Output of a DFT surrogate for possibly hypothetical materials:

According to ML-r2SCAN+rVV10, a-La–Bi–O (34.8 at.% La, 5.2 at.% Bi and 60 at.% O) (remark: a learned potential made the glass) has a Young's modulus of 70 GPa.
At the ML model of a dielectric-dependent hybrid+SOC level, La0.5Bi0.5Al0.75Sc0.25O3/K0.5Na0.5NbO3 on SrTiO3(001) (remark: this method failed a lab check) shows an electron barrier from the first layer into the second of -1.5 eV.
At the ML-r2SCAN+rVV10 level, amorphous Ag15Ge25Si8S52 (remark: a learned potential made the glass) shows a density of 3.9 g/cm³.
At the ML-r2SCAN+rVV10 level, HIr₄Li₅ (space group #194) shows an estimated band gap of 0.0 eV.
According to ML-DFT (r2SCAN), an isolated Co impurity in Hf (space group #139) has a heat of solution from its element of 0.8 eV.
According to ML-DFT (r2SCAN), BCo₆HfSi₆V₂ (space group #63) has a shear modulus of 135 GPa.
According to ML-DFT (r2SCAN), RbZn4(BO3)3 (space group Pnma) has a mean electron mass of 0.5 electron masses.
According to ML-DFT (r2SCAN), amorphous WNiSiC alloy (atomic ratio W:Ni:Si:C = 70:18:5:7) (remark: a learned potential made the glass) has a formation energy of 0.3 eV/atom.
At the ML-hybrid DFT (HSE06) level, F₁₁OSr₃Zn₃ (space group #1) shows an estimated band gap of 3.5 eV.
According to ML-DFT (r2SCAN), CuGeLiS₃ (space group #103) (temperature: 300) has a mean lattice thermal conductivity with one isotope of each element at 300 K by the Boltzmann equation in r2SCAN of 4 W/(m K).
According to ML-RPBE, a (1 0 0) slab of In₆Ru₅Zn (space group #71) has an adsorption energy of H by RPBE of -0.4 eV.
According to ML-hybrid DFT (HSE06), a-Si–Mg–La–Ta–O (23.8 at.% Si, 7.9 at.% Mg, 2.5 at.% La, 1.8 at.% Ta and 63.9 at.% O) (remark: a learned potential made the glass) has an estimated gap with tail states of 5.5 eV.
According to ML-DFT (r2SCAN), CaFe2Si2 (space group I4/mmm) has a resistivity at 300 K of 34 μΩ cm.
At the ML-r2SCAN with HSE06 band edges level, molybdenum at the niobium position in KNb₃O₈ (space group #63) (remark: further charges may be stable) shows a transition level above valence band (0/-1) of 3.9 eV.
At the ML-r2SCAN+rVV10 level, As₂BaO₄ (space group #9) shows a hole mass of 5 m_e.
According to ML-DFT-PBEsol, a (0001) slab of Os₃RuY₂ (space group #166) has a surface energy of 2.2 J/m².